ML estimates for real and hypothetical materials:

We ran ML-r2SCAN+rVV10 on a neutral P-site vacancy (VP) in monoclinic PRuSb in P2_1/c (P-rich) and found that its energy of formation is 3.09 eV.